Estimates, from a fitted model

For each compound: ML-estimated elastic constant C11 [GPa]; ML-estimated Young's modulus [gigapascals]; ML-estimated Debye temperature [K]
Fe0.78Sc0.22N (iron scandium nitride) 310 220 560
P63/mcm Sr5P3 79 55 260
Al10Ga3As13 (aluminum gallium arsenide) 120 110 370
Cu0.96Pd0.04 intermetallic 180 130 340
Mn0.2Ru0.8 intermetallic 410 390 470
Pb0.96Bi0.04 intermetallic 52 28 100
La0.83Te0.17 55 52 170
Tl3AsBr6 25 19 110
Fm-3m AsIrPd2 240 120 220
TeS2 23 30 180
P63mc CdSe0.95Te0.05 74 42 180
TiC2 (titanium carbide) (P6422) 430 340 850
YAl5.68Fe6.32 intermetallic 220 200 500
FeCoO3 (iron cobalt oxide) 370 250 580
As0.08C0.92 400 240 840
DyVTe4 (dysprosium vanadium telluride) (I41/amd) 75 45 170